formula & symmetry & method & conduction spin splitting coefficient α [eV Å] \\
\hline
monoclinic N2O7Pt & #4 & ML-r²SCAN with spin–orbit coupling & 0.1153 \\
Mg7SbAsO12 & C2/c & ML-r²SCAN with spin–orbit coupling & 0.0000 \\
monoclinic AtCu2K3O6 & #12 & ML-r²SCAN with spin–orbit coupling & 0.0000 \\
triclinic F9MgNa2PdSn & #2 & ML-r²SCAN with spin–orbit coupling & 0.0000 \\
monoclinic C6H7N3O2 & #14 & ML-r²SCAN with spin–orbit coupling & 0.0000 \\
orthorhombic CsRbS & #62 & ML-r²SCAN with spin–orbit coupling & 0.0000 \\
orthorhombic C2H6O6Sr & #19 & ML-r²SCAN with spin–orbit coupling & 0.0731 \\
trigonal Cl6FrGaPb & #163 & ML-r²SCAN with spin–orbit coupling & 0.0000 \\
orthorhombic BiKPbSe4 & #62 & ML-r²SCAN with spin–orbit coupling & 0.0000 \\
Sn3Hg2Pb4F24 & C2/m & ML-r²SCAN with spin–orbit coupling & 0.0000 \\
triclinic C12H12N10O10W2Zn & #2 & ML-r²SCAN with spin–orbit coupling & 0.0000 \\
HfGe2O4 & P42/mbc & ML-r²SCAN with spin–orbit coupling & 0.0000 \\
orthorhombic BaCa10MgTe12 & #19 & ML-r²SCAN with spin–orbit coupling & 0.0819 \\
monoclinic Br5NaTc & #15 & ML-r²SCAN with spin–orbit coupling & 0.0000 \\
monoclinic CsGeS3Sc & #11 & ML-r²SCAN with spin–orbit coupling & 0.0000 \\
ClTeO4 & Cc & ML-r²SCAN with spin–orbit coupling & 0.2179 \\
tetragonal Cl10K4Mg3 & #115 & ML-r²SCAN with spin–orbit coupling & 0.0007 \\
monoclinic F2Ge2Mg5O8 & #14 & ML-r²SCAN with spin–orbit coupling & 0.0000 \\
monoclinic ordered CaTe0.2S0.8 & #12 & ML-r²SCAN with spin–orbit coupling & 0.0000 \\
triclinic H7N3O2Sb2 & #2 & ML-r²SCAN with spin–orbit coupling & 0.0000 \\
orthorhombic Ba2CaSb2 & #36 & ML-r²SCAN with spin–orbit coupling & 0.0866 \\
Bi2CuSe3 & P-1 & ML-r²SCAN with spin–orbit coupling & 0.0000 \\
orthorhombic K3O5RbSb2 & #59 & ML-r²SCAN with spin–orbit coupling & 0.0000 \\
Ca2NiTe2MoO9 & P-1 & ML-r²SCAN with spin–orbit coupling & 0.0000 \\